Estimates, from a fitted model

# ML-estimated thermal conductivity k [W/mK]; ML-estimated formation energy [eV per atom]; ML-estimated Young's modulus E [GPa]
Ir₃O₄ 19 -0.65 220
MgCl₁.₃F₀.₇ 4.8 -2.8 59
Cu₀.₄₀₅Cs₀.₀₄₅Ag₀.₅InTe₂ 1.2 -0.33 42
Cu₂P₉S₆ 4.2 -0.24 53
Al₀.₈₃B₀.₁₇N 10 -1.5 330
Ni₀.₉Sb₀.₁ 37 -0.10 190
Ti0.918V0.102S2 3.8 -1.4 68
IF 1.2 -0.9 19
TaAsS 6.2 -0.8 180
Eu₀.₄Ca₀.₆O 4.0 -3.3 160
TiGeO₄ 5.0 -2.6 260
Sm₀.₃Nd₀.₇TeGe₅ 7.0 -0.43 90
K4Zn4Mn10S 3.1 -0.20 57
Ca4Dy9Ga3C2O26 1.7 -3.3 150
Nb0.6Ta0.4TmS2 4.6 -1.7 160
Ca₃.₅₄Tb₀.₄₆Bi₃ 0.9 -1.0 57